Values estimated by a neural network

[ML-r2SCAN+rVV10 shifted to the HSE06 gap] BaBi4Se7 (barium bismuth selenide) [#31]: efficiency of an ideal solar cell 0.5 μm thick by direct absorption = 26.2 %
[ML-r2SCAN] HfTa2Sb (hafnium tantalum antimonide) [#63]: permittivity at 633 nm (ε2) = 20.5
[ML-r2SCAN] ScCo2Rh2 [I4/mmm]: sunlight absorbed by an opaque piece = 37.4 %
[ML-r2SCAN] Ag3MnCr3O8 (silver manganese chromium oxide) [#166]: distance to the next conduction band of its spin = 0.35 eV